These calculated values have been blurred a little, so none is exact

[approximate HSE06] wurtzite AlN, complex of substitutional Be on the Al sublattice and a V_Al vacancy (remark: Be_Al–v_Al can rearrange into a lower defect; v_Al can rearrange into a lower defect): energy lowering upon pairing, Be_Al(-1) + v_Al(-1) → Be_Al–v_Al(-2) = -0.25 eV
[approximate HSE06] silicon, complex of the Au-on-Si substitution and B at a site normally held by Si at nearest-neighbour separation: reaction energy gain for Au_Si(0) + B_Si(-1) → Au_Si–B_Si(-1) = -0.28 eV
[approximate HSE06] wurtzite GaN, O on N's site next to interstitial N (remark: the host may rearrange around O_N–N_i(+1)): binding energy of the +1 complex = 0.12 eV
[approximate HSE06] 4H-SiC, Al on Si's site next to B on C's site: Fermi-level-dependent binding energy at mid-gap = -0.38 eV
[approximate HSE06] α-Al2O3 (R-3c), nearest-neighbour configuration of a single O vacancy and a single Hf atom replacing Al: binding energy (positive if they attract) (Hf_Al(+1) + v_O(0) → Hf_Al–v_O(+1)) = 0.41 eV
[approximate HSE06] alpha-quartz SiO2 (P3221), complex of the C_O substitutional defect and Ga on the Si sublattice at nearest-neighbour separation (remark: C_O–Ga_Si(-3) may not be converged; C_O–Ga_Si can rearrange into a lower defect): binding energy associated with C_O(-2) + Ga_Si(-1) → C_O–Ga_Si(-3) = -0.98 eV
[approximate HSE06] Hf0.5Zr0.5O2 in hafnia's polar orthorhombic form, with Hf and Zr in alternate (001) planes, La at a site normally held by Hf adjacent to one Ga atom in place of a host Hf atom: binding energy for Ga_Hf(-1) + La_Hf(-1) → Ga_Hf–La_Hf(-2) = -0.23 eV
[approximate HSE06] monoclinic ZrO2, nearest-neighbour configuration of Al on the Zr sublattice and La substituting for Zr: binding energy of the complex formed via Al_Zr(-1) + La_Zr(-1) → Al_Zr–La_Zr(-2) = 0.54 eV
[approximate HSE06] HfO2 (Pca21), single Ta atom replacing Hf as a nearest neighbour of Al occupying one Hf site: neutral binding energy = 4.46 eV
[approximate HSE06] bixbyite In2O3, Al substituting for In next to W on the In site: binding energy (attraction positive) for Al_In(0) + W_In(+3) → Al_In–W_In(+3) = 0.33 eV